Formula; Symmetry; System; Theory; Defect formation enthalpy ΔH_f [eV]
CuPtSbS2; Cmc21; neutral S vacancy, S-rich; ML-DFT-r2SCAN; 1.93